Estimated by a model fitted to DFT

formula  functional  remark  interfacial work of separation [J m-2]
Ca (001)/Pd2Si (0001)  ML-r2SCAN+rVV10  this method has passed no lab check, and failed one on pairs that react  2.45
film of SnF3 (110) (Fm-3m) on HfPdSn (110) (F-43m)  ML-r2SCAN+rVV10  -  2.22
Zr(0001) on MoSi-ended Mo3Si(001) (A15 structure)  ML-r2SCAN+rVV10  this method has passed no lab check, and failed one on pairs that react  4.01
film of YOF (01-12) (R-3m) on RuSi (100) (P213)  ML-r2SCAN+rVV10  -  1.19
film of BaTiO3 (11-20) (R3m) on InGaAs2 (100) (P-4m2) [zincblende (110)]  ML-r2SCAN+rVV10  -  1.09
film of AgYTe2 (100) (P-421m) on CuInO2 (11-20) (R-3m)  ML-r2SCAN+rVV10  -  1.06
Ca (111)/La-terminated La2SiO5 (010)  ML-r2SCAN+rVV10  this method failed a lab check: a work of adhesion's change between two substrates  0.91
film of K2S (111) (Fm-3m) on Mg3Sb2 (0001) (P-3m1)  ML-r2SCAN+rVV10  -  0.81